Crystal & Space group & Functional & Width of hyperbolic range [eV] \\
\hline
Sc$_4$Ir$_2$CuAu & R$\bar{3}$m & ML-r2SCAN meta-GGA & 0.000 \\